| formula | functional | remark | Ec − EF at the interface [eV] |
|---|---|---|---|
| I4/mcm Hf2Ge(101) on top of F-43m BeS(110) | ML-r²SCAN+rVV10 with HSE06 band edges | this method failed a lab check | 1.3 |
| P63/mmc Ti3Al(0001) on top of F-43m GaSb(100) | ML-r²SCAN+rVV10 with HSE06 band edges | this method failed a lab check | 0.6 |